Machine-learning estimates, not calculations

| formula | case | method | remark | 0/-1 thermodynamic level (from VBM) [eV] |
|---|---|---|---|---|
| monoclinic HfO2 | Li interstitial in the first coordination shell of Cd on the Hf sublattice | ML-estimated HSE06 | shallow levels aren't counted | 0.85 |